Estimates for ideal, clean interfaces

| Crystal | Method | Remark | Result |
|---|---|---|---|
| NiSi2(111)/Sb(0001) stack | ML-estimated r2SCAN+rVV10 | - | work of separation (WoS) 0.64 J/m² |
| Pm-3n Mo3Ge(100) on P4/nmm BiOCl(001) | ML-estimated r2SCAN+rVV10 | this method failed a lab check: work of separation | work of separation (WoS) 0.82 J/m² |
| LaZn(110)/AuSn(0001) stack | ML-estimated r2SCAN+rVV10 | - | work of separation (WoS) 2.53 J/m² |
| ScPt3(111)/LaH2(110) stack | ML-estimated r2SCAN+rVV10 | - | work of separation (WoS) 2.19 J/m² |
| Fm-3m KI(100) on P21/m TiS3(001) | ML-estimated r2SCAN+rVV10 | - | work of separation (WoS) 0.24 J/m² |
| Ta2C(0001)/La(111) interface | ML-estimated r2SCAN+rVV10 | this method has passed no lab check, and failed one on pairs that react | interfacial cleavage energy 3.06 J/m² |
| fcc Co(111)/YbIn(111) stack | ML-estimated r2SCAN+rVV10 | - | work of separation (WoS) 2.63 J/m² |
| Pm-3m BaNbO3(100) on P21/c Co2Al9(001) | ML-estimated r2SCAN+rVV10 | - | work of separation (WoS) 2.08 J/m² |
| Fm-3m LaSb(100) on F-43m DyNiSb(110) | ML-estimated r2SCAN+rVV10 | this method failed a lab check: work of separation | work of separation (WoS) 1.3 J/m² |
| Cu3Au(110)/AlSb(110) stack | ML-estimated r2SCAN+rVV10 | this method failed a lab check: work of separation | work of separation (WoS) 1.62 J/m² |
| hexagonal La(0001)/HfSe2(0001) stack | ML-estimated r2SCAN+rVV10 | this method failed a lab check: work of separation | work of separation (WoS) 1.93 J/m² |
| VTc(110)/Nb3B4(001) stack | ML-estimated r2SCAN+rVV10 | - | work of separation (WoS) 4.74 J/m² |
| Pm-3m NiAl(110) on I4/mmm MoSi2(101) | ML-estimated r2SCAN+rVV10 | - | work of separation (WoS) 3.58 J/m² |
| GaAs(110)/Ba3V2O8(0001) stack | ML-estimated r2SCAN+rVV10 | - | work of separation (WoS) 0.34 J/m² |
| ThO2(111)/PbClF(001) stack | ML-estimated r2SCAN+rVV10 | - | work of separation (WoS) 0.37 J/m² |
| CrBr3(0001)/WSe2(0001) stack | ML-estimated r2SCAN+rVV10 | - | work of separation (WoS) 0.25 J/m² |